Machine-learning estimates, not calculations

With surrogate r2SCAN+rVV10, we obtain for the Pt3Sn(111)/tin monoxide (001) interface (remark: this method failed a lab check: a work of adhesion's change between two substrates) an interface separation energy of 1.5 J/m^2. With surrogate r2SCAN+rVV10, we obtain for R-3m B6P(01-12) on Pnma LaYO3(110) a work of separation per unit area of 1.81 J/m^2.